A fitted model's guesses (not calculations):

## ZrMoFe2(10-10) slab [P63/mmc]
ML-r2SCAN meta-GGA results
workfunction: 3.78 eV